Machine-learning estimates for real and hypothetical materials (not simulated directly):

Calculations on the interface between tin (100) and sodium oxide (110) with ML-r2SCAN+rVV10 (remark: this method failed a lab check) yield a work of separation of 0.9 J/m².
With ML-r2SCAN, we obtain for an amorphous SiO2/HfO2 gate stack with 10.9×10¹⁴ cations/cm² in its MoO_x dipole layer (remark: a learned potential made the glass; this method failed a lab check; the HfO2 is largely crystalline) a threshold shift of -0.25 V.
Calculations on orthorhombic Nb3Ru2O10 (No. 33) with ML-r2SCAN yield an estimated band gap of 0.0 eV.
With ML-r2SCAN, we obtain for orthorhombic MgBi2GeO6 (No. 60) (remark: without LO-TO splitting) a highest zone-center phonon of 772 cm⁻¹.
Calculations on the junction between β-Al1.25In0.5Ga0.25O3 and β-(AlxGa1−x)2O3 (x = 0.375) grown on β-Al0.5In0.25Ga1.25O3(010) with an ML model of a dielectric-dependent hybrid with spin–orbit coupling (remark: this method failed a lab check) yield a hole barrier from the first layer into the second of -0.2 eV.
Calculations on Mg dissolved in Ir at 750 K with ML-r2SCAN yield a free energy of segregation to grain boundaries of -0.4 eV.
Calculations on the tantalum nitride (100)–1L-BiOCl interface with ML-r2SCAN+rVV10 yield a unrelaxed work of separation of 1.2 J/m².
With ML-r2SCAN+rVV10 with HSE06 band edges, we obtain for the aluminum niobate (20-1)/hexagonal silicon nitride (10-10) heterointerface a valence offset (film less substrate) of -1.2 eV.
With ML-r2SCAN, we obtain for ZrB12 on SiGe(110) an interface energy of 1.4 J/m².
Calculations on the (11-21) surface of Pa5Sb10S24 (P-6m2) with ML-r2SCAN yield a work function of 4.5 eV.
With ML-r2SCAN+rVV10 with HSE06 band edges, we obtain for a film of Pd7Se4 (010) on KInTe2 (100) (remark: this method failed a lab check) an electron barrier of 0.4 eV.
With ML-r2SCAN+rVV10, we obtain for a silver aluminum telluride (101)/ScAl3N4 (010) [wurtzite (11-20)] stack (remark: this method failed a lab check) a work of separation of 0.9 J/m².
Calculations on monoclinic Ag2Pt2OsRe (No. 10) with ML-r2SCAN yield a bulk modulus of 214 GPa.
Calculations on trigonal La3As2Te (No. 164) with ML-r2SCAN+rVV10 yield a plasma frequency of 3.2 eV.
Calculations on tetragonal CoCuSiO4 (No. 91) with ML-HSE06 yield an estimated band gap of 2.1 eV.
With ML-r2SCAN, we obtain for rhombohedral Y6Sr7SeF30 (No. 148) a formation energy of -3.9 eV per atom.